According to ML-r²SCAN+U, the Ca_Nd–Nd_Ca double antisite in CaNd$_2$Mn$_2$O$_7$ in #139 (charge: 0) has a close anti-site pair energy of 0.31 eV. At the ML-r²SCAN+U level, the Mn_Ti–Ti_Mn double antisite in CaMn$_3$Ti$_4$O$_{12}$ in #5 (charge: 0) shows a close anti-site pair energy of 0.33 eV. At the ML-r2SCAN level, the Ni_Hf–Hf_Ni double antisite in NiHfO$_3$ in #99 (charge: 0) shows a close anti-site pair energy of 1.89 eV. At the ML-r2SCAN level, the Al_Pd–Pd_Al double antisite in PdAl$_6$ in #63 (charge: 0) shows a close anti-site pair energy of 1.01 eV. At the ML-r2SCAN level, the Fe_B–B_Fe double antisite in YFe$_7$CoB$_5$ in #160 (charge: 0) shows a close anti-site pair energy of 1.28 eV. According to ML-r2SCAN, N and V on each other's sites in Mg3VCu3Ge3N in P3m1 (charge: 0) has a close anti-site pair energy of 6.25 eV. According to ML-r2SCAN, the Ag_Ga–Ga_Ag double antisite in ordered AgGa$_{0.5}$Al$_{0.5}$ in #15 (charge: 0) has a close anti-site pair energy of 0.11 eV. According to ML-r2SCAN, the Al_Np–Np_Al double antisite in AlNpN$_3$ in #167 (charge: 0) has a close anti-site pair energy of 3.33 eV. At the ML-r²SCAN+rVV10 level, Te and Y on each other's sites in YMo6Te8 in R-3 (charge: 0) shows a close anti-site pair energy of 3.35 eV. At the ML-r2SCAN level, the Ca_Si–Si_Ca double antisite in CaSi$_2$O$_5$ in #2 (charge: 0) shows a close anti-site pair energy of 5.34 eV. According to ML-r2SCAN, the La_Ru–Ru_La double antisite in La$_2$Ru$_3$Ga$_5$ in #72 (charge: 0) has a close anti-site pair energy of 3.26 eV. According to ML-r2SCAN, the Ag_In–In_Ag double antisite in Sr$_2$Y$_2$In$_5$Ag$_4$ in #12 (charge: 0) has a close anti-site pair energy of 0.07 eV.